Ba3AlN3 (P21/c), (001) surface by ML-r2SCAN -> tensile surface stress averaged over directions 0.97 N/m
V4O5 (#87), (110) facet by ML-r2SCAN -> tensile surface stress averaged over directions 0.03 N/m
RhHoF6 (#148), (01-12) facet by ML-r2SCAN -> tensile surface stress averaged over directions 0.40 N/m
Au5Si (#164), (10-11) facet by ML-r2SCAN -> tensile surface stress averaged over directions 1.73 N/m
MnSO3 (manganese sulfite) (#14), (011) facet by ML-r2SCAN+U -> tensile surface stress averaged over directions 0.22 N/m
CaSO4 (calcium sulfate) (#31), (010) facet by ML-r2SCAN -> tensile surface stress averaged over directions 0.77 N/m
ScAs (P63mc), (21-30) surface by ML-r2SCAN+rVV10 -> tensile surface stress averaged over directions 0.65 N/m
AlZnIr2Pt2Ti2 (#115), (112) facet by ML-r2SCAN -> tensile surface stress averaged over directions 3.84 N/m
MgSb2 (#64), (110) facet by ML-r2SCAN+rVV10 -> tensile surface stress averaged over directions 0.40 N/m
V4SnSe8 (#216), (210) facet by ML-r2SCAN -> tensile surface stress averaged over directions 0.58 N/m
La8CuRuRh2 (P2/m), (101) surface by ML-r2SCAN -> tensile surface stress averaged over directions 0.52 N/m
Zn4Au (#87), (001) facet by ML-r2SCAN -> tensile surface stress averaged over directions 1.64 N/m
Mn6YTe6 (#191), (11-21) facet by ML-r2SCAN -> tensile surface stress averaged over directions 0.83 N/m
Al2AuSc (#160), (11-20) facet by ML-r2SCAN -> tensile surface stress averaged over directions 1.70 N/m
Al4Mg3La9Ac3Te27 (#5), (310) facet by ML-r2SCAN -> tensile surface stress averaged over directions 0.48 N/m
Ga4Au3Sr (#123), (101) facet by ML-r2SCAN -> tensile surface stress averaged over directions 0.50 N/m
Ga2Mn2Ba (#14), (110) facet by ML-r2SCAN -> tensile surface stress averaged over directions 0.31 N/m
Sr2CoGe2O7 (P-421m), (100) surface by ML-r2SCAN+U -> tensile surface stress averaged over directions 0.60 N/m
Zn13Sc (#12), (110) facet by ML-r2SCAN -> tensile surface stress averaged over directions 1.82 N/m
Y5CaTe6 (#12), (110) facet by ML-r2SCAN -> tensile surface stress averaged over directions 0.91 N/m
HfSr2Si2O8 (#166), (01-114) facet by ML-r2SCAN -> tensile surface stress averaged over directions 0.65 N/m
PdY2Zr (Fm-3m), (110) surface by ML-r2SCAN -> tensile surface stress averaged over directions 1.13 N/m
Na3PS4 (sodium thiophosphate) (#114), (101) facet by ML-r2SCAN -> tensile surface stress averaged over directions 0.24 N/m
Mg6Sb3P (#14), (010) facet by ML-r2SCAN+rVV10 -> tensile surface stress averaged over directions 0.04 N/m